ML estimates for known or invented materials (not calculations):

Task: estimate the ML-r2SCAN+rVV10 result for triclinic H₂₀C₁₃IClO₂ in P1̄, no. 2.
Answer: predicted band gap E_g 3.66 eV

Q: What does ML-r²SCAN give for triclinic CaZn₂(AsO₄)₂ in P1̄, no. 2?
A: The predicted band gap E_g is 3.52 eV.

Q: What does ML-r²SCAN give for tetragonal Hf₆Nb₂₃Ge₄C₁₂ in I4mm, no. 107?
A: The predicted band gap E_g is 0.00 eV.

Q: What does ML-r²SCAN give for triclinic GdIn₃Cu₆Ni₅ in P1̄, no. 2?
A: The predicted band gap E_g is 0.00 eV.